Machine-learning estimates, not calculations

{"formula": "sapphire (aluminium oxide)", "case": "O–Na defect pair (O(i)–Na(Al))", "xc": "ML-estimated HSE", "remark": "shallow levels aren't counted", "E(0/1-) - E_VBM [eV]": 1.63}